Estimates from a network trained on simulations for materials that may not exist (not calculations).

Calculations on PrBiO3 (P6_3cm, hexagonal) with ML-HSE06 hybrid DFT yield an ε(0) of 17.0.
Calculations on an interstitial H atom in Ba3SrN2F2 (Cm, monoclinic) with ML-HSE06 hybrid DFT (remark: further charges may be stable) yield an E(0/-) - E_VBM of 1.82 eV.
With ML-r²SCAN+rVV10, we obtain for Ti3O2B4 (P-3m1, trigonal) a ΔHf of -1.75 eV atom⁻¹.
Calculations on the (10-2) facet of V7CoSb7Te16 (P2_1/m, monoclinic) with ML-rev-vdW-DF2 yield a work function of 4.72 eV.
Calculations on the (10-10) facet of NaDySe2 (R-3m, rhombohedral) with ML-r²SCAN+rVV10 yield a surface energy σ of 0.75 J/m^2.
With ML-r²SCAN+rVV10, we obtain for a NbC(100) contact to 1L-GaSe an unrelaxed W_sep of 0.57 J/m^2.
Calculations on Bi(0001)/TeO2(100) (paratellurite structure) with ML-r²SCAN+rVV10 with HSE06 band edges yield an electron barrier height of 1.74 eV.
With ML-r²SCAN with HSE06's shift, we obtain for Al15.1Si14Zr6.8O64.2 glass (remark: a learned potential made the glass; this method failed a lab check) a predicted E_Tauc of 5.69 eV.
With ML-r2SCAN meta-GGA, we obtain for the Al3Si/ZrO2 interface (remark: a learned potential made the glass) a rigid work of separation of 2.27 J/m^2.
With ML-r2SCAN meta-GGA, we obtain for a dilute Sn solute in W (Im-3m) a solution enthalpy referenced to the pure solute element of 1.84 eV.
Calculations on an amorphous SiO2/HfO2 stack with an oxide layer whose cations are 75% tantalum and 25% samarium with ML-r2SCAN meta-GGA (remark: a learned potential made the glass; this method failed a lab check; the HfO2 is largely crystalline) yield a Vth change of -0.194 V.
Calculations on amorphous N86Ta14 oxynitride with 95% N with ML-r²SCAN+rVV10 (remark: a learned potential made the glass) yield a modulus of elasticity of 45.5 GPa.
With ML-r²SCAN+rVV10, we obtain for R-3m KLaS2(10-14) on Pm-3m BaSnO3(110), fit 2 (remark: this method failed a lab check) an interfacial work of separation of 0.77 J/m^2.
Calculations on germanium-arsenic-selenium-sulfur glass (16 at.% Ge, 38 at.% As, 27 at.% Se and 19 at.% S) with ML-r²SCAN+rVV10 (remark: a learned potential made the glass) yield a mass density (ρ) of 4.05 g/cc.
Calculations on In0.1875Al0.8125As/GaAs0.75Sb0.25 on GaAs(001) with ML-HSE06+SOC (remark: this method failed a lab check) yield a band offset VBM(In0.1875Al0.8125As) − VBM(GaAs0.75Sb0.25) of -0.78 eV.
Calculations on the (100) facet of Rb2KCd2Cl7 (I4/mmm, tetragonal) with ML-r²SCAN+rVV10 yield an ionization potential of 6.63 eV.